Estimated by a model fitted to DFT

Calculations on PrMg(110) covered by VIr₃(110) with estimated r2SCAN+rVV10 yield a work of interfacial separation of 4.38 J/m2.
With estimated r2SCAN+rVV10, we obtain for SrHfO₃(010) covered by ThSe(100) (remark: this method failed a lab check: work of separation) a work of interfacial separation of 1.52 J/m2.
Calculations on the interface between Cu₃Au(111) and B-terminated aluminium diboride-structured TiB₂(0001) with estimated r2SCAN+rVV10 (remark: this method has passed no lab check, and failed one on pairs that react) yield a work of separation (WoS) of 3.63 J/m2.
Calculations on InTe(110) covered by HoRh(110) with estimated r2SCAN+rVV10 yield a work of interfacial separation of 1.82 J/m2.
Calculations on NbGa₃(101) covered by Ta₆S(001) with estimated r2SCAN+rVV10 yield a work of interfacial separation of 4.69 J/m2.
Calculations on PtIn₂(110) covered by TiSi₂(111) [Fddd] with estimated r2SCAN+rVV10 yield a work of interfacial separation of 1.9 J/m2.
With estimated r2SCAN+rVV10, we obtain for Ca(111) covered by Mo(111) a work of interfacial separation of 2.35 J/m2.
Calculations on Y(0001) on KTaO3(110) (cubic perovskite structure) with estimated r2SCAN+rVV10 (remark: this method failed a lab check: a work of adhesion's change between two substrates) yield a work of separation (WoS) of 2.37 J/m2.
Calculations on RbLuS₂(0001) covered by CoB(001) with estimated r2SCAN+rVV10 (remark: this method failed a lab check: work of separation) yield a work of interfacial separation of 0.48 J/m2.
Calculations on P63/mmc V2GaC(0001) on Pm-3n Mo3Ga(100) with estimated r2SCAN+rVV10 yield a work of interfacial separation of 5.16 J/m2.
With estimated r2SCAN+rVV10, we obtain for TiN(100) covered by ScGe₂(010) a work of interfacial separation of 1.55 J/m2.
Calculations on LaPd₃(100) covered by Li(100) with estimated r2SCAN+rVV10 yield a work of interfacial separation of 2.71 J/m2.
Calculations on Cu(100) covered by ErMg(111) with estimated r2SCAN+rVV10 yield a work of interfacial separation of 2.78 J/m2.
Calculations on ScSi(010) covered by Hf(10-10) with estimated r2SCAN+rVV10 yield a work of interfacial separation of 2.6 J/m2.
Calculations on the interface between Ni(111) and cubic perovskite-structured KMgF₃(110) with estimated r2SCAN+rVV10 (remark: this method failed a lab check: a work of adhesion's change between two substrates) yield a work of separation (WoS) of 0.57 J/m2.
With estimated r2SCAN+rVV10, we obtain for P-31m CdAs2O6(10-12) on P4/mmm K2PtCl4(001) a work of interfacial separation of 0.49 J/m2.